Estimates from a network trained on simulations for known or invented materials (not calculations).

## Ni2O5Sc2Se2Sr3 (I4/mmm), V_O^0, O-rich limit
ML-DFT-r2SCAN results
E_f: 5.82 eV